Surrogate-model predictions

Task: estimate the ML-predicted r2SCAN+rVV10 result for P4$_2$/mnm SnO$_2$(110)/Fd-3m Ge(111).
Answer: work of separation 1.75 J/m²

Task: estimate the ML-predicted r2SCAN+rVV10 result for P6$_3$/mmc Ru(0001)/I4/mcm V$_5$Si$_3$(101).
Answer: work of separation 5.38 J/m²

Task: estimate the ML-predicted r2SCAN+rVV10 result for F-43m InP(110)/Fddd Ag$_2$SO$_4$(111).
Answer: work of separation 0.98 J/m²

Q: What does ML-predicted r2SCAN+rVV10 give for Fm-3m Co$_2$MnSi(110)/Fm-3m VN(100)?
A: The work of separation is 2.44 J/m².

Task: estimate the ML-predicted r2SCAN+rVV10 result for Fm-3m Co$_2$FeAl(110)/Pm-3m CsPbF$_3$(110) (remark: this method failed a lab check: work of separation).
Answer: work of separation 0.76 J/m²

Task: estimate the ML-predicted r2SCAN+rVV10 result for Pnma ZrGe(001) on P42/mnm CrO2(110).
Answer: work of separation 2.41 J/m²

Q: What does ML-predicted r2SCAN+rVV10 give for W(110) on a TaN-terminated TaN(0001) (ε-TaN type) substrate (remark: this method has passed no lab check, and failed one on pairs that react)?
A: The work of separation is 3.96 J/m².

Q: What does ML-predicted r2SCAN+rVV10 give for P-3m1 Ti$_2$O(10-10)/R32 Ni$_3$S$_2$(10-11)?
A: The work of separation is 4.03 J/m².

Task: estimate the ML-predicted r2SCAN+rVV10 result for P4/nmm TmOI(001)/Fdd2 PtF$_4$(010).
Answer: work of separation 0.21 J/m²

Task: estimate the ML-predicted r2SCAN+rVV10 result for Pnma YCuS$_2$(101)/Pnma SrCaGe(001).
Answer: work of separation 1.09 J/m²

Q: What does ML-predicted r2SCAN+rVV10 give for P6$_3$/mmc NiAs(10-10)/Im-3m K(100)?
A: The work of separation is 1.26 J/m².

Q: What does ML-predicted r2SCAN+rVV10 give for I4/mmm NbGa$_3$(001)/Fm-3m Co$_2$MnSn(100)?
A: The work of separation is 3.79 J/m².

Task: estimate the ML-predicted r2SCAN+rVV10 result for Fm-3m Pb(100)/P4$_2$/mcm AgTaF$_6$(001) (remark: this method failed a lab check: work of separation).
Answer: work of separation 0.69 J/m²

Q: What does ML-predicted r2SCAN+rVV10 give for P63/mmc Mg(0001) on I4/mcm Pt3Ge(211)?
A: The work of separation is 3.25 J/m².

Task: estimate the ML-predicted r2SCAN+rVV10 result for I4/mmm SrGa4(112) on P4/nmm CaHBr(001) (remark: this method failed a lab check: work of separation).
Answer: work of separation 0.25 J/m²

Q: What does ML-predicted r2SCAN+rVV10 give for P6$_3$mc MoN(11-20)/C2/m Pt$_3$Si(110)?
A: The work of separation is 3.66 J/m².

Q: What does ML-predicted r2SCAN+rVV10 give for P6/mmm CoSn(0001)/Fm-3m YN(100) (remark: this method failed a lab check: work of separation)?
A: The work of separation is 1.52 J/m².

Task: estimate the ML-predicted r2SCAN+rVV10 result for I4$_1$/amd WB(112)/Cmcm ZrGe$_2$(010).
Answer: work of separation 3.3 J/m²

Q: What does ML-predicted r2SCAN+rVV10 give for Pm-3m BaNbO$_3$(110)/P4$_2$/mnm MnO$_2$(110) (remark: this method failed a lab check: work of separation)?
A: The work of separation is 1.68 J/m².

Task: estimate the ML-predicted r2SCAN+rVV10 result for P6$_3$/mmc Os(0001)/Pm-3m YAg(100).
Answer: work of separation 3.93 J/m²

Q: What does ML-predicted r2SCAN+rVV10 give for C2/m In$_2$Ge$_2$O$_7$(010)/R-3 SbI$_3$(0001)?
A: The work of separation is 0.38 J/m².

Q: What does ML-predicted r2SCAN+rVV10 give for I4/mmm Ca$_4$Sb$_2$O(001)/Pcca BiGaO$_3$(001)?
A: The work of separation is 0.7 J/m².

Q: What does ML-predicted r2SCAN+rVV10 give for Fm-3m Cu(110) on P63/mcm Nb5N6(10-12)?
A: The work of separation is 2.48 J/m².

Task: estimate the ML-predicted r2SCAN+rVV10 result for Fd-3m PrPt$_2$(110)/R-3m Bi(01-12).
Answer: work of separation 1.69 J/m²